CaCdTi2O6 (space group C2/c) | ML-hybrid DFT (HSE06) | predicted E_gap: 5.05 eV
PdTiS₄ (space group P3̄m1, #164) | ML-hybrid DFT (HSE06) | predicted E_gap: 0.37 eV
PbBiPuO₆ (space group P3̄1c, #163) | ML-hybrid DFT (HSE06) | predicted E_gap: 2.19 eV
GdIn₁₃Se₂₁ (space group P1, #1) | ML-hybrid DFT (HSE06) | predicted E_gap: 1.52 eV
Ba₃Y₄Ag₄SnSe₁₂ (space group Cmcm, #63) | ML-hybrid DFT (HSE06) | predicted E_gap: 1.84 eV
Zr3Sn5O16 (space group Cmmm) | ML-GW (G0W0 from HSE06) | predicted E_gap: 4.70 eV
CdB₃O₃(OH)₅·H₂O (space group P1̄, #2) | ML-hybrid DFT (HSE06) | predicted E_gap: 6.35 eV
Cs₂TeSeF₁₂ (space group P2₁/m, #11) | ML-hybrid DFT (HSE06) | predicted E_gap: 5.57 eV
C₁₉H₁₅ClTa₂O (space group P1̄, #2) | ML-hybrid DFT (HSE06) | predicted E_gap: 2.96 eV
K₄Pt₂OCl₁₀ (space group I4/mmm, #139) | ML-hybrid DFT (HSE06) | predicted E_gap: 2.74 eV
Y₂VPt₃Ge₄ (space group P4̄m2, #115) | ML-hybrid DFT (HSE06) | predicted E_gap: 0.00 eV
Cd₂FeNbO₆ (space group I4/mmm, #139) | ML-hybrid DFT (HSE06) | predicted E_gap: 3.06 eV
Rb2Y2US6 (space group P1) | ML-hybrid DFT (HSE06) | predicted E_gap: 2.64 eV
COSCl₂ (space group I4₁/acd, #142) | ML-hybrid DFT (HSE06) | predicted E_gap: 4.05 eV
C26H26Br2N4O2 (space group P-1) | ML-hybrid DFT (HSE06) | predicted E_gap: 3.71 eV
La₃S₄F (space group R3̄m, #166) | ML-hybrid DFT (HSE06) | predicted E_gap: 2.73 eV
Sb₇OsV₈O₃₂ (space group C2/m, #12) | ML-hybrid DFT (HSE06) | predicted E_gap: 1.25 eV
Mg₆Ni₃SnP₃O₂₀ (space group Imm2, #44) | ML-hybrid DFT (HSE06) | predicted E_gap: 1.14 eV
MgInGaS₄ (space group Imma, #74) | ML-DD-r2SCANH with spin-orbit coupling | predicted E_gap: 2.16 eV
AsS2F (space group C2/c) | ML-hybrid DFT (HSE06) | predicted E_gap: 2.73 eV
Ge5Se2Te8 (space group C2/m) | ML-hybrid DFT (HSE06) | predicted E_gap: 0.00 eV
HoHf₂₁Ge₃SbO₅₂ (space group P1, #1) | ML-hybrid DFT (HSE06) (remark: 4f levels left out) | predicted E_gap: 5.36 eV
Be₂V₇Zn₃Bi₆O₂₆ (space group Pm, #6) | ML-hybrid DFT (HSE06) | predicted E_gap: 1.90 eV
LuMoO₄F (space group P1̄, #2) | ML-hybrid DFT (HSE06) | predicted E_gap: 5.23 eV
ordered RbI₀.₅Cl₀.₅ (space group R3̄m, #166) | ML-hybrid DFT (HSE06) | predicted E_gap: 4.94 eV
ZnNi₂Ag₂PbS₈ (space group P4̄m2, #115) | ML-hybrid DFT (HSE06) | predicted E_gap: 0.00 eV
BiMnF₆ (space group P1̄, #2) | ML-hybrid DFT (HSE06) | predicted E_gap: 3.32 eV
Mg2Mn3SnSe3 (space group C2/c) | ML-GW (G0W0 from r2SCAN) | predicted E_gap: 1.13 eV
YSi(PO₄)₂ (space group C2, #5) | ML-hybrid DFT (HSE06) | predicted E_gap: 4.94 eV
Ag₄₀TiSi₇O₃₂ (space group Cm, #8) | ML-HSE06 with spin-orbit coupling | predicted E_gap: 1.31 eV
ordered Na₀.₇₅Li₀.₂₅CO₂ (space group P1̄, #2) | ML-hybrid DFT (HSE06) | predicted E_gap: 5.08 eV
CCl2F2 (space group Fdd2) | ML-hybrid DFT (HSE06) | predicted E_gap: 7.37 eV